According to ML-r²SCAN+U+rVV10, K2SrI4 (Fddd) has a predicted E_gap of 4.22 eV.
At the ML-r2SCAN level, Mg3O5C (I4/mcm) shows a predicted E_gap of 5.08 eV.
According to ML-r2SCAN, AlCu2Y3 (P4/mmm) has a predicted E_gap of 0.00 eV.
At the ML-LDA level, Co2AuSn4 (P-6m2) shows a predicted E_gap of 0.00 eV.